Formula & Space group & Method & Electronic permittivity by r2SCAN \\
\hline
AgBaLaS3 & Cmme, No. 67 & ML-DFT (r2SCAN) & 5.82 \\